ML-r2SCAN meta-GGA gives amorphous SiO2/HfO2 with a mixed-oxide dipole layer (50% In, 50% Gd, 3.6×10¹⁴ cations/cm²) (remark: a learned potential made the glass; this method failed a lab check; the HfO2 is largely crystalline) a threshold voltage shift of -0.289 V.
ML-r2SCAN meta-GGA gives amorphous SiO2/HfO2 with an oxide layer of 75% Ge and 25% Pa (remark: a learned potential made the glass; this method failed a lab check; the HfO2 is largely crystalline) a threshold voltage shift of -0.129 V.